{"formula": "Pt2CuSe3", "sg": "#164", "xc": "ML-r2SCAN meta-GGA", "bulk modulus [GPa]": 80}